{"formula": "ScFe3Te3", "sg": "P63/m", "xc": "ML-r²SCAN+rVV10", "width of the widest forbidden frequency range between phonon bands [cm^-1]": 12}
{"formula": "Nb-In compound NbIn₅", "sg": "I4/mcm", "xc": "ML-r²SCAN", "intensity reflection coefficient at 450 nm [%]": 60.0}